Machine-learning estimates, not calculations

cuprous oxide (Pn3̄m), Co interstitial migration, cuprite, charge state 0 by estimated DFT-r2SCAN -> migration barrier 0.5 eV
tungsten diselenide (P6₃/mmc), Ge interstitial migration, bulk 2H, charge state +2 by ML-DFT-HSE06 -> migration barrier 1.44 eV
HfO2 (P21/c), N migration by the interstitial mechanism, monoclinic, charge -3 by estimated DFT-r2SCAN -> migration barrier 2.32 eV
Al2O3 (R-3c), Pd migration by the interstitial mechanism, corundum, charge +4 by estimated DFT-r2SCAN -> migration barrier 4.24 eV
yttrium oxide (Ia3̄), Sc interstitial migration, bixbyite, charge state +1 by ML-estimated DFT-r2SCAN -> migration barrier 1.65 eV
molybdenum, diffusion of the Cl_Mo-V_Mo complex by surrogate DFT-r2SCAN -> migration barrier 1.39 eV
silicon carbide (F4̄3m), As interstitial migration, 3C, charge state +3 by surrogate DFT-r2SCAN -> migration barrier 3.44 eV
magnesium oxide, N interstitial migration, charge state +3 by ML-estimated DFT-r2SCAN -> migration barrier 1.34 eV
gallium arsenide, diffusion of the Cl_As-V_As complex, charge state -1 by ML-predicted DFT-r2SCAN -> migration barrier 2.8 eV
aluminum nitride, As interstitial migration, charge state +3 by ML-DFT-HSE06 -> migration barrier 1.68 eV
germanium, vanadium interstitial migration, charge state 0 by ML-predicted DFT-r2SCAN -> migration barrier 0.9 eV
tin dioxide (P4₂/mnm), As interstitial migration, rutile, charge state +1 by ML-estimated DFT-r2SCAN -> migration barrier 0.89 eV